Values estimated by a neural network for known or invented materials (not simulated directly)

[ML-r2SCAN+rVV10] Ga4Te3 (Pnnm, No. 58): modulus of elasticity in tension = 62 GPa
[ML-r2SCAN+rVV10 shifted to the HSE06 gap] Si30H32Br6NiO4P2S4 (P-1, No. 2): long-wavelength birefringence = 0.150
[ML-r2SCAN] SrLaAgGa2 (Imm2, No. 44): imaginary part of the interband dielectric function at 0.75 eV = 36.9
[ML-r2SCAN] Ti2Mo2Rh (I4/mmm, No. 139): CIE 1976 lightness = 82.7
[ML-r2SCAN] Mn6NbAl17Ni9 (R-3m, No. 166): electrical resistivity times electron MFP = 25.0 ×10⁻¹⁶ Ω m²
[ML-r2SCAN+rVV10] In4Te3 (Pnnm, No. 58): average sound speed v_avg = 1.86 km/s
[ML-r2SCAN] Mg9In12Os (P3m1, No. 156): absolute value of the spin polarization at EF = 2.6 %
[ML-r2SCAN+U+rVV10 and HSE06] Ni2PtF6 (P42/mnm, No. 136): birefringence = 0.044